formula  space group  system  functional  migration barrier [eV]
monoclinic Sn$_5$P$_8$  C2/m  tin vacancy (V$_\text{Sn}$) diffusion, ion charge: 2, path: the easiest  ML-HSE06 on a learned potential's paths  1.04
SrTe  Pnma  Te migration by the vacancy mechanism, charge: -2, path: the easiest  ML-HSE06 on a learned potential's paths  1.37
rhombohedral MgSnO$_3$ (magnesium metastannate)  R$\bar{3}$  Mg$_\text{i}$ diffusion, ion charge: 2, path: the easiest  ML-r²SCAN on a learned potential's paths  2.63
triclinic ZrBe$_6$Si$_2$Ge$_3$As$_4$P$_8$  P$\bar{1}$  Si$_\text{i}$ diffusion, ion charge: 3, path: the easiest  ML-r²SCAN+rVV10 on a learned potential's paths  0.87
cubic Co$_3$Al  Pm$\bar{3}$n  cobalt vacancy (V$_\text{Co}$) diffusion, path: the easiest  ML-r²SCAN on a learned potential's paths  0.78
cubic PtAg$_7$  Fm$\bar{3}$m  Pt$_\text{i}$ diffusion, path: the easiest  ML-r²SCAN on a learned potential's paths  0.70
tetragonal Zn$_3$MgTe$_4$  I$\bar{4}$2m  zinc vacancy (V$_\text{Zn}$) diffusion, ion charge: 2, path: the easiest  ML-HSE06 on a learned potential's paths  1.13
monoclinic Li$_2$GeO$_3$ (lithium metagermanate)  C2/m  oxygen vacancy (V$_\text{O}$) diffusion, ion charge: -2, path: the easiest  ML-HSE06 on a learned potential's paths  0.93
MgBr2  Pnma  Br migration by the interstitial mechanism, charge: -1, path: the easiest  ML-HSE06 on a learned potential's paths  0.04
tetragonal Pb$_4$ZrTi$_3$O$_{12}$ (PZT 25/75)  I4mm  Pb$_\text{i}$ diffusion, ion charge: 2, path: the easiest  ML-r²SCAN on a learned potential's paths  0.10
Na4Bi3  Immm  Bi migration by the vacancy mechanism, path: the easiest  ML-r²SCAN on a learned potential's paths  0.42
SnCl2  Pnma  Sn migration by the vacancy mechanism, charge: 2, path: the easiest  ML-r²SCAN+rVV10 on a learned potential's paths  0.87
Ba3Au2  R-3  Ba migration by the interstitial mechanism, path: the easiest  ML-r²SCAN on a learned potential's paths  0.26
trigonal Rb$_2$NiTeO$_6$  P$\bar{3}$m1  nickel vacancy (V$_\text{Ni}$) diffusion, ion charge: 2, path: the easiest  ML-HSE06 on a learned potential's paths  2.16
rhombohedral PoS$_2$  R$\bar{3}$m  Po$_\text{i}$ diffusion, ion charge: 2, path: the easiest  ML-r²SCAN+rVV10 on a learned potential's paths  0.90
orthorhombic SiRhIn$_4$  Pmma  silicon vacancy (V$_\text{Si}$) diffusion, path: the easiest  ML-r²SCAN on a learned potential's paths  1.57